Rough figures, taken from calculations and perturbed at random.

At the approximate hybrid DFT (HSE06) level, the binding energy (positive if they attract) (between neutral defects) for the Ge–H complex (Ge_C–H_i) in cubic diamond (carbon) (remark: Ge_C–H_i(0) is lower with its parts further apart) is -0.6 eV.
The approximate HSE06 + SOC number for the electron barrier from the first layer into the second of an InAs/Zn0.875Mg0.125Te heterostructure grown on InAs(110) (remark: this method failed a lab check: barrier for electrons) is about 1.70 eV.
System: Al on C's site next to Al on C's site in C (Fd-3m); functional: approximate DFT (r2SCAN); transition level above valence band (0/-1): about 3.41 eV.
Based on approximate DFT (r2SCAN), the unrelaxed work of separation for a crystalline AlV gate on a-HfSiO4, with 2 interfacial O atoms per nm² (remark: a learned potential made the glass) is estimated at 1.67 J/m².
Next is migration of the Ni_Zn–v_Zn pair in zinc-blende ZnS (2- charge state, unpaired electrons: 2), where approximate hybrid DFT (HSE06) puts the top of the highest hop in which the guest moves at 1.24 eV.
Approximate hybrid DFT (HSE06) | interfacial Sn occupying Al or Ga lattice sites in the AlN/GaN(0001) heterostructure (at a coverage of 2.85 × 10¹⁴ atoms cm⁻²) | partition energy (inside AlN less inside GaN) | 0.32 eV
When the vacancy–vacancy complex (v_O–v_O) in o-hafnium dioxide (Pca21, no. 29) is treated with approximate hybrid DFT (HSE06), the binding energy (positive if they attract) (between neutral defects) is about 0.10 eV.
For the O–O complex (O_i–O_i) in IGZO (P2/m, no. 10, atomically ordered alloy), the binding energy (positive if they attract) (O_i(+1) + O_i(+1) → O_i–O_i(+2)) at the approximate hybrid DFT (HSE06) level of theory is about -0.19 eV.
We report the approximate DFT (r2SCAN) lowest energy found relative to the nearest pair (charge 0, 3.64 Å apart) for C on N's site next to Ge on Al's site in wurtzite AlN (P63mc) as about 1.0 eV.
